Estimated by a model fitted to DFT

When Ba on Zr's site next to Y on Zr's site in HfZrO4 [Pc] (an ordered alloy) is calculated with estimated DFT-HSE06, the binding energy (positive if they attract) (Ba_Zr(-2) + Y_Zr(-1) → Ba_Zr–Y_Zr(-3)) is -0.27 eV. When the F–La complex (F_i–La_Hf) in monoclinic HfO2 [P21/c] is calculated with estimated DFT-HSE06, the binding energy (positive if they attract) (La_Hf(0) + F_i(0) → La_Hf–F_i(0)) is 1.79 eV. When Se on O's site next to interstitial Mn in α-quartz GeO2 [P3121] is calculated with surrogate DFT-HSE06, the binding energy (positive if they attract) (Se_O(0) + Mn_i(0) → Se_O–Mn_i(0)) is 0.41 eV. We ran ML-estimated DFT-HSE06 on the Cu–Zn complex (Cu_i–Zn_Si) in 4H-SiC and found that its binding energy (positive if they attract) (Fermi level at the conduction band's bottom) is 0.77 eV. We ran ML-predicted DFT-HSE06 on migration of the S interstitial in ZnSe (charge state 0) and found that its migration barrier is 0.7 eV. We ran estimated DFT-HSE06 on a complex of the vanadium interstitial and an Al-for-Ga substitution in GaN (remark: shallow levels aren't counted) and found that its transition level above valence band (+1/0) is 2.91 eV. When the Cl–Sc complex (Cl_i–Sc_Zr) in m-ZrO2 is calculated with surrogate DFT-HSE06, the binding energy (positive if they attract) (between neutral defects) is 2.43 eV. When the Mn–C complex (Mn_i–C_As) in GaAs is calculated with surrogate DFT-HSE06 (remark: shallow levels aren't counted), the transition level below conduction band (0/-1) is 0.1 eV. When the Mn–Ga complex (Mn_i–Ga_Al) in α-Al2O3 [R-3c] is calculated with ML-DFT-HSE06, the binding energy (positive if they attract) (Fermi level at the conduction band's bottom) is 0.2 eV. When Y-vacancy-assisted migration of Y-site La in rhombohedral YOF [R-3m] (rhombohedral, charge state -3) is calculated with ML-predicted DFT-r2SCAN, the migration barrier is 3.11 eV. We ran surrogate DFT-HSE06 on the Cl–Sn complex (Cl_i–Sn_Ga) in GaP and found that its binding energy (positive if they attract) (between neutral defects) is 1.59 eV. When Ti-vacancy-assisted migration of Ti-site Ca in TiN is calculated with estimated DFT-r2SCAN, the migration barrier is 3.69 eV. We ran surrogate DFT-HSE06 on the vacancy–Mn complex (V_O–Mn_Zn) in ZnO (remark: shallow levels aren't counted) and found that its transition level below conduction band (+2/0) is 0.8 eV. We ran surrogate DFT-r2SCAN on migration of the vanadium interstitial in cubic Cu2O [Pn-3m] (cuprite, charge state +2) and found that its migration barrier is 0.76 eV. When the Y–As complex (Y_In–As_In) in c-In2O3 is calculated with surrogate DFT-HSE06, the binding energy (positive if they attract) (Fermi level at the conduction band's bottom) is 0.21 eV. When a complex of the vanadium interstitial and the K interstitial in monoclinic Ga2O3 is calculated with ML-DFT-HSE06 (remark: shallow levels aren't counted), the transition level above valence band (+2/+1) is 3.58 eV. When the Ni–Na complex (Ni_i–Na_Zn) in zincblende ZnS is calculated with ML-predicted DFT-HSE06, the binding energy (positive if they attract) (Na_Zn(-1) + Ni_i(0) → Na_Zn–Ni_i(-1)) is 0.26 eV. We ran ML-estimated DFT-HSE06 on the Cd–Al complex (Cd_Si–Al_Si) in α-quartz SiO2 [P3221] (remark: shallow levels aren't counted) and found that its transition level above valence band (0/-1) is 1.71 eV. When the F–Be complex (F_i–Be_B) in cubic BAs is calculated with ML-estimated DFT-HSE06 (remark: shallow levels aren't counted), the transition level below conduction band (0/-2) is 0.73 eV. When the N–In complex (N_i–In_Si) in Si is calculated with ML-predicted DFT-HSE06 (remark: shallow levels aren't counted), the transition level above valence band (0/-1) is 1.12 eV. We ran ML-predicted DFT-HSE06 on the Sc–N complex (Sc_Ti–N_O) in rutile (TiO2) (remark: shallow levels aren't counted) and found that its transition level above valence band (+4/+3) is 1.57 eV. When the vacancy–N complex (V_Ge–N_Si) in zincblende Si0.5Ge0.5 (ordered alloy) is calculated with surrogate DFT-HSE06 (remark: shallow levels aren't counted), the transition level above valence band (0/-1) is 0.37 eV. When the C–Si complex (C_i–Si_C) in cubic C [Fd-3m] is calculated with surrogate DFT-HSE06, the binding energy (positive if they attract) (Si_C(0) + C_i(0) → Si_C–C_i(0)) is 1.21 eV. We ran ML-predicted DFT-HSE06 on the N–Mn complex (N_i–Mn_Al) in AlN and found that its binding energy (positive if they attract) (Mn_Al(-1) + N_i(0) → Mn_Al–N_i(-1)) is 1.23 eV. We ran ML-DFT-HSE06 on the Mn–Ge complex (Mn_i–Ge_Sn) in rutile SnO2 (remark: shallow levels aren't counted) and found that its transition level above valence band (+4/+3) is 0.58 eV. We ran surrogate DFT-HSE06 on the F–Cl complex (F_i–Cl_O) in MgO and found that its binding energy (positive if they attract) (between neutral defects) is 6.25 eV. We ran estimated DFT-HSE06 on O on N's site next to Zn on B's site in BN [F-43m] and found that its binding energy (positive if they attract) (between neutral defects) is 6.41 eV. When Nb-vacancy-assisted migration of Nb-site Al in Nb is calculated with estimated DFT-r2SCAN, the migration barrier is 0.98 eV. We ran ML-DFT-HSE06 on the Nb–Cl complex (Nb_Y–Cl_O) in cubic Y2O3 [Ia-3] (remark: shallow levels aren't counted) and found that its transition level above valence band (+1/0) is 4.91 eV. When Au migration by the interstitial mechanism in La2O3 [P-3m1] (hexagonal, charge +3) is calculated with ML-estimated DFT-HSE06, the migration barrier is 1.15 eV. We ran surrogate DFT-HSE06 on the Sr–Cl complex (Sr_Mo–Cl_S) in 2H-MoS2 [P63/mmc] and found that its binding energy (positive if they attract) (Fermi level at mid-gap) is 1.49 eV. When a complex of the vanadium interstitial and a Re-for-W substitution in 2H-WS2 [P63/mmc] is calculated with ML-DFT-HSE06 (remark: shallow levels aren't counted), the transition level above valence band (+2/+1) is 0.32 eV.